All results below come from a machine-learned surrogate that estimates what the named method would give; none is a calculation or measurement. Some random noise has been added.

Here the minimum segregation energy (interface minus semiconductor interior, at the most favourable site) for one C atom in place of a host Si atom at an interface site in the Pt3In/Si(110) stack (remark: an idealized interface) is given by surrogate DFT (r2SCAN) as -0.85 eV.
Modelling Bi at a site normally held by Si located at the Si3Ge(001)/a-Ga2O3 boundary (remark: an idealized interface; a learned potential made the glass) with surrogate DFT (r2SCAN), one finds that the segregation energy is about -0.81 eV.
Based on surrogate DFT (r2SCAN), the interfacial dopant segregation energy for substitutional C on the Si site at an interface site in the Mo (bcc)/SiGe(110) stack (remark: an idealized interface) is estimated at about -1.1 eV.
Density functional theory with surrogate DFT (r2SCAN) puts the segregation energy for an interface between a-La0.6Al0.4O1.5 and Ge(100) containing an extra Cu atom between lattice sites (remark: an idealized interface; a learned potential made the glass) at -1.0 eV.
The short answer is that the surrogate DFT (r2SCAN) interfacial dopant segregation energy for the Mg_Si substitutional defect in the interfacial region of YB2/Si(100) (remark: an idealized interface) is about -2.80 eV.
In this work, the segregation energy (dopant energy at the best interface site minus that inside the semiconductor) for the a-Lu2O3/Ge(100) interface with interstitial Cu (remark: an idealized interface; a learned potential made the glass) at the surrogate DFT (r2SCAN) level is -0.7 eV.
The entry for the Mo3Si/Ge(100) heterointerface hosting one Co atom in an interstitial position (remark: an idealized interface) records the surrogate DFT (r2SCAN) bulk-to-interface transfer energy (dopant energy at the best interface site minus that in the semiconductor) as -2.6 eV.
For reference, the surrogate DFT (r2SCAN) interfacial dopant segregation energy for an interface between LaH2 and Si(111) containing a single Au interstitial (remark: an idealized interface) is -1.6 eV.
